Estimates, from a fitted model

Columns: ML-estimated melting point [kelvin]; ML-estimated energy of formation [eV/atom]; ML-estimated thermal conductivity [W/(cm K)]; ML-estimated volume per atom [Å³ per atom]; ML-estimated Debye temperature θ_D [K]
TlCo<sub>2</sub>SbS<sub>5</sub>: 1014, -0.42, 0.0159, 21, 231
Hf<sub>3</sub>SSb<sub>2</sub>Se: 1833, -1.13, 0.057, 22, 237
diarsenic pentaselenide (Fdd2): 497, -0.08, 0.0125, 28, 155
FeAgSn<sub>2</sub>Br<sub>7</sub>: 590, -0.75, 0.00425, 29, 138
GdS0.51W0.5O0.015: 1866, -0.96, 0.0411, 22, 229
K<sub>1.98</sub>Na<sub>0.02</sub>O<sub>2</sub> (Cmce): 911, -1.29, 0.0153, 19.1, 296
BiNO<sub>3</sub>: 671, -0.63, 0.0100, 14.3, 209
CaMg<sub>11</sub> (I4<sub>1</sub>/amd): 860, -0.04, 0.493, 25, 389
OsI4: 617, -0.05, 0.0104, 36, 108
Tl<sub>2</sub>SnGe<sub>3</sub>As<sub>2</sub>O<sub>12</sub>: 1060, -1.58, 0.0156, 15.8, 284
BeSnAs<sub>2</sub>: 1218, -0.19, 0.111, 22, 347
La0.95Cr0.05Bi: 1767, -1.11, 0.0175, 35, 173
Eu<sub>3</sub>CdCl<sub>8</sub>: 1005, -2.45, 0.0098, 26, 207
HoGa7O12: 1832, -2.47, 0.0432, 10.8, 529
Mg<sub>5</sub>P<sub>3</sub>H: 1457, -0.70, 0.0393, 18.7, 480
Rb3GdBr6: 977, -2.10, 0.0072, 39, 132
Er<sub>2</sub>Si<sub>3</sub>O<sub>9</sub>: 1829, -3.50, 0.0345, 12.8, 484
Ni2AsBr7: 636, -0.58, 0.0139, 27, 144
Cu<sub>7</sub>Au<sub>3</sub>: 1226, -0.07, 1.96, 13.4, 271
Na4LiSbTe3C5: 864, -0.15, 0.0136, 23, 192
Rb<sub>3</sub>Ga<sub>2</sub>F<sub>9</sub>: 948, -3.07, 0.0213, 15.7, 273
Ti<sub>5.068</sub>Al<sub>0.1432</sub>Ag<sub>0.0358</sub>Ge<sub>2.753</sub> (P6<sub>3</sub>/mcm): 2104, -0.69, 0.075, 16.2, 454
MgFe<sub>2</sub>: 1360, 0.02, 0.212, 14.2, 409
BaSi4: 1318, -0.29, 0.119, 22, 376